# Predictions of a model fitted to DFT for materials that may not exist (not simulated directly)

Crystal; Space group; Functional; Remark; Result
Sn3AlTi2(010) surface; Amm2, #38; ML-r2SCAN meta-GGA; -; surface energy γ 1.10 J m⁻²
IrCePH; P4/nmm, #129; ML-r2SCAN meta-GGA; -; bulk modulus B0 112 GPa
CdCN2(11-20) on an AlN(0001)A substrate; -; ML-r²SCAN+rVV10 with HSE06 band edges; -; hole barrier from CdCN2 into AlN 0.74 eV
Ir(001) on V2C(111) (ζ-Fe2N structure); -; ML-r²SCAN+rVV10; this method failed a lab check; work of interfacial separation per unit area 5.10 J m⁻²